Surrogate-model predictions

compound  method  remark  work of separation [J/m^2]
Mg(0001) (P63/mmc) grown on Tm2O2S(0001) (P-3m1)  ML-r2SCAN+rVV10  this method failed a lab check: work of separation  1.3
Ni(110) (Fm-3m) grown on LaCu2(10-11) (P6/mmm)  ML-r2SCAN+rVV10  -  3.4